A fitted model's guesses (not calculations):

[ML-r2SCAN+rVV10 with HSE06 band edges] aluminium monoselenide in R-3m, No. 166, F-on-Se substitution (FSe) (remark: further charges may be stable): (+/0) thermodynamic transition level above the valence band edge = 0.9 eV
[ML-r2SCAN with HSE06 band edges] Ce2MgP11Au in P-42m, No. 111, Te-on-P substitution (TeP) (remark: further charges may be stable): (+/0) thermodynamic transition level above the valence band edge = 0.8 eV